Neural-network predictions (not first-principles results):

## Rb2SnO3 in #63, (112) surface plane, from the bulk band edges
ML-r²SCAN results
ionization energy: 4.38 eV